Predictions of a model fitted to DFT for known or invented materials (not calculations).

amorphous Si0.93Y0.07O1.045N0.614 by ML-r2SCAN (remark: a learned potential made the glass) => energy of formation per atom -2.17 eV atom⁻¹
amorphous 74.2SiO2–25.8Sc2O3 (mol%) by ML-r2SCAN (remark: a learned potential made the glass) => energy of formation per atom -3.19 eV atom⁻¹